Estimates for ideal, clean interfaces

compound	method	remark	W_sep [J m-2]
Pm-3m LaMg(100) on Fm-3m LaSb(100)	ML-estimated r2SCAN+rVV10	-	1.25
cubic TiRu(110)/cubic NdPt2(110)	ML-estimated r2SCAN+rVV10	-	3.88
TiSi2(010) (Fddd)/cubic Li(111)	ML-estimated r2SCAN+rVV10	-	2.02
cubic Sr3SnO(100)/rhombohedral RbDyO2(10-14)	ML-estimated r2SCAN+rVV10	this method failed a lab check: work of separation	1.33
tetragonal La2Pd2O5(100)/tetragonal SrMoO4(101)	ML-estimated r2SCAN+rVV10	-	1.25
Ce(111) on ZrSiO4(101) (zircon structure)	ML-estimated r2SCAN+rVV10	this method failed a lab check: a work of adhesion's change between two substrates	2.06
Sc(0001) on top of Ta2O5(100) (B-type pentoxide structure)	ML-estimated r2SCAN+rVV10	this method failed a lab check: a work of adhesion's change between two substrates	3.16
orthorhombic YCuS2(100)/cubic LaN(100)	ML-estimated r2SCAN+rVV10	-	0.7
orthorhombic Cu3Sn(001)/trigonal PdTe2(0001)	ML-estimated r2SCAN+rVV10	-	0.9
orthorhombic SrZrO3(001)/cubic PbF2(110)	ML-estimated r2SCAN+rVV10	-	1.24
cubic AuZn(110)/hexagonal La(0001)	ML-estimated r2SCAN+rVV10	-	2.65
tetragonal YSi2(001)/tetragonal InGaP2(100) [zincblende (110)]	ML-estimated r2SCAN+rVV10	this method failed a lab check: work of separation	1.02